1. RaBiO2(NO3) (Cm): ML-r2SCAN (remark: without LO-TO splitting) highest optical phonon frequency at Γ 1437 cm^-1
2. manganotantalite (manganese(II) tantalate): ML-r2SCAN+U (remark: without LO-TO splitting) highest optical phonon frequency at Γ 883 cm^-1
3. BaCa(SO4)2 (C2/m): ML-r2SCAN+U (remark: without LO-TO splitting) highest optical phonon frequency at Γ 1208 cm^-1
4. SrSc(BMg3)2 (R-3): ML-r2SCAN (remark: without LO-TO splitting) highest optical phonon frequency at Γ 560 cm^-1